Estimated by a model fitted to DFT

Fm-3m Ag(100) on P4/nmm LaCuOSe(102) was studied in ML-r2SCAN+rVV10 (remark: this method failed a lab check: work of separation), where its work of separation equals 1 J/m2.
Within ML-r2SCAN+rVV10, a cubic K2PdCl6(100)/tetragonal PrOI(001) junction is found to have a work of separation of 0.18 J/m2.